Estimates for ideal, clean interfaces

ML-predicted r2SCAN+rVV10 predicts that the WSe$_{2}$(0001) (P6$_{3}$/mmc)/BaTiSi$_{3}$O$_{9}$(0001) (P-6c2) interface has an ideal work of separation (W$_{sep}$) of 0.29 J/m^2.
ML-predicted r2SCAN+rVV10 gives the Cu(100) (Fm-3m)/LiNbO$_{2}$(0001) (P6$_{3}$/mmc) interface (remark: this method failed a lab check: work of separation) an ideal work of separation (W$_{sep}$) of 1 J/m^2.
ML-predicted r2SCAN+rVV10 predicts that the Pt(100) (Fm-3m)/SrF$_{2}$(111) (Fm-3m) interface (remark: this method failed a lab check: work of separation) has an ideal work of separation (W$_{sep}$) of 0.59 J/m^2.
ML-predicted r2SCAN+rVV10 gives the TaIr$_{3}$(110) (Pm-3m)/SrHg(110) (Pm-3m) interface an ideal work of separation (W$_{sep}$) of 3.2 J/m^2.